Values estimated by a neural network for real and hypothetical materials (not calculations):

- monolayer WS2 covered by Zr0.9P0.1O1.42V0.35: ML-r²SCAN with hybrid band edges (remark: a learned potential made the glass; this method failed a lab check) barrier height for electrons going from WS2 to Zr0.9P0.1O1.42V0.35 1.5 eV
- AlAuBe3Cu8Si6 in R-3m: ML-r2SCAN modulus of rigidity (G) 50 GPa
- Cs3F8V in P63mc, cesium–vanadium anti-site defect pair, charge: 0: ML-r²SCAN+U site-exchange energy for two neighboring atoms 3.9 eV
- non-crystalline Sn0.43In0.26Ga0.18Mg0.13Ox: ML-r2SCAN (remark: a learned potential made the glass) static relative permittivity εr 14
- La0.5Bi0.5Al0.25Sc0.75O3/BaSnO3 heterostructure, coherently strained to (001)-oriented BiIn0.75Lu0.25O3: an ML model of a dielectric-dependent hybrid + SOC (remark: this method failed a lab check) barrier height for electrons going from La0.5Bi0.5Al0.25Sc0.75O3 to BaSnO3 -1.9 eV
- diamond-structured C (111)–Ni (111) interface: ML-r²SCAN+rVV10 (remark: this method failed a lab check) W_sep 2.3 J/m2
- Ca3F6SiTe2 in C2: ML-r2SCAN static relative permittivity 12
- Na3PSe2 in P-62m: ML-HSE06 predicted energy band gap 1.7 eV
- Cs2PtTeO6 in P-3m1: ML-r2SCAN formation energy per atom -1.3 eV/atom
- AuIr2(0001) surface in P-3m1: ML-RPBE E_ads of CH3 (RPBE) 1.2 eV
- Cs3F9PuRb2 in P-1: ML-r2SCAN predicted energy band gap 1.5 eV
- non-crystalline SiGaOx (Si:Ga = 91:9): ML-r²SCAN+rVV10 (remark: a learned potential made the glass) material density 2.4 g/cc